# Approximate values from a learned model for known or invented materials

When amorphous SiSrBO$_{x}$N$_{y}$ (Si:Sr:B = 67:24:9, O:N = 69:31) is calculated with ML-r²SCAN (remark: a learned potential made the glass), the low-frequency dielectric constant is 7.7.

We ran ML-r²SCAN on amorphous In$_{0.08}$Sn$_{0.07}$Te$_{0.37}$Se$_{0.48}$ (remark: a learned potential made the glass) and found that its low-frequency dielectric constant is 23.5.

When amorphous Fe92B8 oxide is calculated with ML-r²SCAN (remark: a learned potential made the glass), the low-frequency dielectric constant is 14.4.

When amorphous Si-N-H (36 at.% N and 19 at.% H, balance Si, density 2.553 g/cm³) is calculated with ML-r²SCAN (remark: a learned potential made the glass), the low-frequency dielectric constant is 9.3.

We ran ML-r²SCAN on amorphous W$_{0.52}$Ta$_{0.48}$O$_{2.76}$ (remark: a learned potential made the glass) and found that its low-frequency dielectric constant is 14.8.

When amorphous Ga$_{0.5}$Al$_{0.44}$Mg$_{0.06}$O$_{1.47}$ is calculated with ML-r²SCAN (remark: a learned potential made the glass), the low-frequency dielectric constant is 10.0.

We ran ML-r²SCAN on amorphous AlSiHfO$_{x}$N$_{y}$ (Al:Si:Hf = 42:36:22, O:N = 87:13) (remark: a learned potential made the glass) and found that its low-frequency dielectric constant is 9.2.

When amorphous HfInYO$_{x}$N$_{y}$ (Hf:In:Y = 60:34:6, O:N = 57:43) is calculated with ML-r²SCAN (remark: a learned potential made the glass), the low-frequency dielectric constant is 22.8.

When amorphous Mo$_{0.54}$H$_{0.46}$ (density 1.706 g/cm³) is calculated with ML-r²SCAN (remark: a learned potential made the glass), the low-frequency dielectric constant is 13.9.

We ran ML-r²SCAN on amorphous B68Ge32 oxide (remark: a learned potential made the glass) and found that its low-frequency dielectric constant is 4.18.

When amorphous Ta48Zr45Zn7 oxide is calculated with ML-r²SCAN (remark: a learned potential made the glass), the low-frequency dielectric constant is 21.0.

When amorphous Ga44Sn32Al24 oxide is calculated with ML-r²SCAN (remark: a learned potential made the glass), the low-frequency dielectric constant is 12.0.

When amorphous Ti50La36Si14 oxide is calculated with ML-r²SCAN (remark: a learned potential made the glass), the low-frequency dielectric constant is 21.8.

We ran ML-r²SCAN on amorphous Hf37Si31Al32 oxide (remark: a learned potential made the glass) and found that its low-frequency dielectric constant is 9.9.

We ran ML-r²SCAN on amorphous Sb46In18Se36 (remark: a learned potential made the glass) and found that its low-frequency dielectric constant is 37.3.

We ran ML-r²SCAN on amorphous SiYO$_{x}$N$_{y}$ (Si:Y = 80:20, O:N = 18:82) (remark: a learned potential made the glass) and found that its low-frequency dielectric constant is 11.0.

When amorphous YGaSiO$_{x}$N$_{y}$ (Y:Ga:Si = 66:22:12, O:N = 88:12) is calculated with ML-r²SCAN (remark: a learned potential made the glass), the low-frequency dielectric constant is 16.3.

We ran ML-r²SCAN on amorphous Hf62Pt30Ba8 oxide (remark: a learned potential made the glass) and found that its low-frequency dielectric constant is 16.7.

When amorphous Al$_{0.44}$Hf$_{0.37}$Sc$_{0.19}$O$_{1.685}$ is calculated with ML-r²SCAN (remark: a learned potential made the glass), the low-frequency dielectric constant is 14.7.

When amorphous SiBBaAlO$_{x}$N$_{y}$ (Si:B:Ba:Al = 84:7:6:3, O:N = 59:41) is calculated with ML-r²SCAN (remark: a learned potential made the glass), the low-frequency dielectric constant is 6.40.

When amorphous AlHfO$_{x}$N$_{y}$ (Al:Hf = 73:27, O:N = 74:26) is calculated with ML-r²SCAN (remark: a learned potential made the glass), the low-frequency dielectric constant is 12.4.

We ran ML-r²SCAN on amorphous Zn$_{0.47}$Si$_{0.26}$W$_{0.17}$Sn$_{0.1}$O$_{1.7}$ (remark: a learned potential made the glass) and found that its low-frequency dielectric constant is 10.0.

When amorphous Al$_{0.47}$La$_{0.28}$Hf$_{0.17}$Ti$_{0.08}$O$_{1.625}$ is calculated with ML-r²SCAN (remark: a learned potential made the glass), the low-frequency dielectric constant is 16.2.

We ran ML-r²SCAN on amorphous Ca47Hf43Si5Ti5 oxide (remark: a learned potential made the glass) and found that its low-frequency dielectric constant is 15.3.

When amorphous Si$_{0.67}$Sr$_{0.26}$La$_{0.07}$O$_{1.705}$ is calculated with ML-r²SCAN (remark: a learned potential made the glass), the low-frequency dielectric constant is 7.8.

When amorphous In$_{0.67}$Sn$_{0.15}$Zn$_{0.12}$Si$_{0.06}$O$_{1.545}$ is calculated with ML-r²SCAN (remark: a learned potential made the glass), the low-frequency dielectric constant is 15.1.

We ran ML-r²SCAN on amorphous LaAlO$_{x}$N$_{y}$ (La:Al = 52:48, O:N = 89:11) (remark: a learned potential made the glass) and found that its low-frequency dielectric constant is 18.3.

When amorphous Si$_{0.82}$Al$_{0.1}$Zr$_{0.08}$O$_{1.95}$ is calculated with ML-r²SCAN (remark: a learned potential made the glass), the low-frequency dielectric constant is 4.58.

We ran ML-r²SCAN on amorphous Hf$_{0.81}$Si$_{0.19}$O$_{2}$ (remark: a learned potential made the glass) and found that its low-frequency dielectric constant is 15.3.

We ran ML-r²SCAN on amorphous Mg$_{0.58}$Sr$_{0.24}$Si$_{0.18}$O$_{1.18}$ (remark: a learned potential made the glass) and found that its low-frequency dielectric constant is 10.2.

We ran ML-r²SCAN on amorphous N-Si-H (42 at.% Si and 15 at.% H, balance N, density 2.355 g/cm³) (remark: a learned potential made the glass) and found that its low-frequency dielectric constant is 7.39.

We ran ML-r²SCAN on amorphous Zn$_{0.33}$In$_{0.26}$Si$_{0.22}$Al$_{0.19}$O$_{1.445}$ (remark: a learned potential made the glass) and found that its low-frequency dielectric constant is 10.5.